Surrogate-model predictions

With estimated HSE06, we obtain for the Cr interstitial with substitutional Y on the Ca site as its nearest neighbour in fluorite CaF2 (remark: shallow levels aren't counted) a transition level above valence band (+3/+2) of 3.68 eV.
With ML-estimated HSE06, we obtain for a Se atom occupying a N site paired with the N vacancy in h-BN (P63/mmc) (remark: shallow levels aren't counted) a E(+2/+1) − E_VBM of 1.92 eV.
With ML-estimated HSE06, we obtain for arsenic in place of one lanthanum atom next to silicon in place of one lanthanum atom in A-type La2O3 (remark: shallow levels aren't counted) a thermodynamic +3/+1 level above the valence band of 2.53 eV.
Calculations on a complex of F at an O site and a Cr atom at an interstitial site in bixbyite In2O3 with surrogate HSE06 (remark: shallow levels aren't counted) yield a transition level for +2/+1 relative to the VBM of 2.08 eV.
Calculations on Sn in place of one Zr atom paired with Zn replacing a Si atom in zircon, ZrSiO4 with surrogate HSE06 (remark: shallow levels aren't counted) yield a E(-1/-2) − E_VBM of 1.65 eV.
With ML-estimated HSE06, we obtain for an extra Fe atom between lattice sites paired with I substituting for S at nearest-neighbour distance in bulk 2H-MoS2 (remark: shallow levels aren't counted) a transition level for +2/+1 relative to the VBM of 0.79 eV.
With ML-HSE06, we obtain for the first-neighbour pair formed by a single Ag atom replacing Zr and S substituting for O in Hf0.5Zr0.5O2 in hafnia's polar orthorhombic form, with Hf and Zr in alternate (001) planes (remark: shallow levels aren't counted) a ε(+1/-1) referenced to the valence band edge of 2.36 eV.
With estimated HSE06, we obtain for one Nb atom in place of a host Si atom with Be occupying one Si site as its nearest neighbour in β-Si3N4 (P63/m) (remark: shallow levels aren't counted) a location of ε(0/-1) above the valence band edge of 0.74 eV.
With ML-HSE06, we obtain for the O vacancy next to interstitial Cr in β-Ga2O3 (remark: shallow levels aren't counted) a transition level above valence band (+5/+4) of 0.84 eV.
Calculations on the P_Se substitutional defect and S substituting for Se on neighbouring sites in bulk 2H-WSe2 with ML-estimated HSE06 (remark: shallow levels aren't counted) yield a 0/-1 thermodynamic level (from VBM) of 0.12 eV.
Calculations on the first-neighbour pair formed by substitutional Sn on the Zn site and Zn at an interstitial site in wurtzite ZnO with estimated HSE06 (remark: shallow levels aren't counted) yield a (+4/+2) level measured from the valence band maximum of 1.45 eV.
Calculations on the first-neighbour pair formed by one Ti atom in place of a host Al atom and a single Mn atom replacing Al in wurtzite AlN (P63mc) with surrogate HSE06 (remark: shallow levels aren't counted) yield a +1/0 ionization level above the VBM of 1.69 eV.
Calculations on Cd at a site normally held by Hf in the first coordination shell of the Y_Hf substitutional defect in HfO2 (Pca21) with ML-predicted HSE06 (remark: shallow levels aren't counted) yield a transition level above valence band (0/-1) of 0.87 eV.
With estimated HSE06, we obtain for the I_O-Zn_Al pair in alpha-Al2O3 (R-3c) (remark: shallow levels aren't counted) a 0/-2 level relative to the VBM of 7.73 eV.
With ML-HSE06, we obtain for the Mo_In-Fe_i pair in zinc-blende InP (remark: shallow levels aren't counted) an energy of the +2/+1 transition above the valence band top of 0.56 eV.
With ML-predicted HSE06, we obtain for the Ga_Si-Na_Si pair in 4H-SiC (remark: shallow levels aren't counted) a +1/0 level relative to the VBM of 0.14 eV.